CaAl2As2 in R-3m by ML-DFT-HSE06 -> estimated bandgap 0.56 eV
CsRbPbSe2 in C2/m by ML-DFT-HSE06 -> estimated bandgap 1.94 eV
NaYFeCl6 in C2 by ML-DFT-HSE06 -> estimated bandgap 3.83 eV
TmPdSn in P6_3mc by ML-DFT-HSE06 (remark: 4f levels left out) -> estimated bandgap 0.00 eV
Ac2SnTe in I41/amd by ML-DFT-HSE06 -> estimated bandgap 0.00 eV
MgTi5O11 in P-1 by ML-DFT-HSE06 -> estimated bandgap 4.20 eV
ZrCr4Al in F-43m by ML-DFT-HSE06 -> estimated bandgap 0.00 eV
Ta2NiSe7 in C2/m by ML-DFT-HSE06 -> estimated bandgap 0.00 eV
Cs2GeTeSe2 in P21 by ML-DFT-HSE06 -> estimated bandgap 2.35 eV
Na5La5Ta4Nb6O35 in P-1 by ML-DD-RSH-CAM with spin-orbit coupling -> estimated bandgap 5.35 eV
K2NaScF6 in Fm-3m by ML-DFT-HSE06 -> estimated bandgap 9.37 eV
KYMg4Hg2GeSe10 in P-3m1 by ML-DFT-HSE06 -> estimated bandgap 0.81 eV
Li4Sc3NpSe8 in R-3m by ML-DFT-HSE06 -> estimated bandgap 1.20 eV
RbNiHfF7 in P1 by ML-DFT-HSE06 -> estimated bandgap 6.54 eV
LaSb3O4Cl4 in Amm2 by ML-DFT-HSE06 -> estimated bandgap 3.34 eV
NaAgO in I4/mmm by ML-DD-RSH-CAM with spin-orbit coupling -> estimated bandgap 3.72 eV
Sr2Cd2O2TeS in P3m1 by ML-DFT-HSE06 -> estimated bandgap 1.42 eV
In16CTe7S16 in Cmm2 by ML-GW (G₀W₀@r²SCAN) -> estimated bandgap 2.26 eV
Sr2CoTeO6 in P2_1/c by ML-DFT-HSE06 -> estimated bandgap 3.38 eV
BaCaCrSnO6 in F-43m by ML-DFT-HSE06 -> estimated bandgap 2.04 eV
Bi2GeS5 in Pbca by ML-DFT-HSE06 -> estimated bandgap 2.16 eV
InGeSbO6 in P4_2nm by ML-DFT-HSE06 -> estimated bandgap 2.82 eV
K8FeH7C7O16 in P-1 by ML-DFT-HSE06 -> estimated bandgap 3.63 eV
Ta5Sb3As in Cm by ML-DFT-HSE06 -> estimated bandgap 0.00 eV